Estimated by a model fitted to DFT

Within ML-estimated HSE06, a tin–arsenic defect pair (SnSi–AsO) in low quartz (silica) (remark: shallow levels aren't counted) is found to have a transition level above valence band (+4/+3) of 0.56 eV.

Within ML-HSE06, an oxygen–potassium defect pair (ON–KGa) in gallium nitride (remark: shallow levels aren't counted) is found to have a transition level above valence band (0/-1) of 0.95 eV.

A nickel–tungsten defect pair (Ni_i–W_Al) in theta-aluminum oxide was studied in estimated HSE06 (remark: shallow levels aren't counted), where its transition level above valence band (+2/+1) equals 2.82 eV.

A nickel–selenium defect pair (Ni_i–Se_O) in hafnia [Pca2_1] was studied in ML-HSE06 (remark: shallow levels aren't counted), where its transition level above valence band (+4/+2) equals 1.4 eV.

A vacancy of O next to interstitial Li in β-Ga2O3 [C2/m] was studied in ML-predicted HSE06 (remark: shallow levels aren't counted), where its transition level above valence band (+3/+1) equals 2.39 eV.

Be on Si's site next to interstitial Co in 3C-SiC [F-43m] was studied in estimated HSE06 (remark: shallow levels aren't counted), where its transition level above valence band (0/-1) equals 1.71 eV.

Within surrogate HSE06, Ge on Zn's site next to Y on Zn's site in InGaZnO4 [P2/m] (an ordered alloy) (remark: shallow levels aren't counted) is found to have a transition level above valence band (+3/+1) of 2.94 eV.

Within ML-HSE06, a beryllium–calcium defect pair (Be_i–Ca_Si) in beta-silicon nitride (remark: shallow levels aren't counted) is found to have a transition level above valence band (+1/0) of 0.72 eV.

Ca on Zr's site next to Zn on Zr's site in monoclinic ZrO2 [P21/c] was studied in estimated HSE06 (remark: shallow levels aren't counted), where its transition level above valence band (-2/-4) equals 2.08 eV.

Within estimated HSE06, In on Ge's site next to Se on O's site in rutile GeO2 [P42/mnm] (remark: shallow levels aren't counted) is found to have a transition level above valence band (+1/0) of 1.18 eV.

A zinc–beryllium defect pair (ZnIn–BeIn) in bixbyite indium(III) oxide [Ia-3] was studied in surrogate HSE06 (remark: shallow levels aren't counted), where its transition level above valence band (+1/0) equals 0.89 eV.

Within ML-predicted HSE06, B on C's site next to a vacancy of C in C [Fd-3m] (remark: shallow levels aren't counted) is found to have a transition level above valence band (+1/0) of 0.94 eV.